ML estimates for possibly hypothetical materials (not simulated directly):

crystal; symmetry; functional; result
AsFeO3; P21/c, No. 14; ML-r2SCAN+rVV10; rigidity modulus 25.2 GPa
CuCrRuO6; P-31c; ML-HSE06 hybrid DFT; estimated band-gap energy 0.06 eV